crystal, space group, system, theory, remark, result
(01-11) Cs2F6Ti surface, "P-3m1, trigonal", -, ML-DFT (r2SCAN), -, surface energy γ 0.17 J/m²
a-La0.9Si0.1O0.94N0.4/gallium nitride insulator-semiconductor interface, -, -, ML-r2SCAN with hybrid band edges, a learned potential made the glass; this method failed a lab check, electron injection barrier 0.90 eV
NiSeO4·H2O, "P-1, triclinic", -, ML-r2SCAN and HSE06, -, ε_∞ 2.93
beta-W, -, dilute solid solution of ruthenium, ML-DFT (r2SCAN), -, solution energy referenced to the solute's elemental chemical potential 0.11 eV
(100) Ba3O4Ra surface, "Pm-3m, cubic", -, ML-DFT (r2SCAN), -, surface energy γ 0.37 J/m²
(100) As2HgSr2 surface, "Cmc2_1, orthorhombic", -, ML-DFT (r2SCAN), -, surface energy γ 0.75 J/m²
"melt-quenched amorphous Fe-B-Co-Y (28 at.% B, 22 at.% Co and 20 at.% Y, balance Fe)", -, -, ML-DFT (r2SCAN), a learned potential made the glass, density ρ 6.27 g/cm^3
CoLi2NiO4, "P-1, triclinic", -, ML-r2SCAN+U, -, bulk modulus 143 GPa
CsCu3Bi2I8, P-1, -, ML-r2SCAN and r2SCAN+rVV10, -, low-frequency dielectric constant 13.0
(100) NbOTiY surface, "P4/nmm, tetragonal", -, ML-DFT (r2SCAN), -, surface energy γ 1.63 J/m²
Si0.09375Ge0.90625/Si on Si0.5Ge0.5(001), -, -, ML-HSE06+SOC, this method failed a lab check, valence band discontinuity ΔE_v (positive if higher in the first layer) 0.70 eV
crystalline OsW on amorphous ZrO2 with 2 O/nm² between them, -, -, ML-DFT (r2SCAN), a learned potential made the glass; this method failed a lab check, effective work function 4.39 eV